Properties predicted by machine learning for possibly hypothetical materials (not first-principles results).

Calculations on the Ag vacancy (V_Ag) in Ba2BiAg5S6 (C2/m) (defect formation energy minimized over growth conditions) with ML-r2SCAN with HSE06 band edges (remark: further charges may be stable) yield a formation energy with Fermi level in mid gap of -0.11 eV.
Calculations on a N atom occupying an O lattice site (N_O) in Ga4Zr3O12 (P1) (defect formation energy minimized over growth conditions) with ML-r2SCAN with HSE06 band edges (remark: further charges may be stable) yield a formation energy with Fermi level in mid gap of 1.91 eV.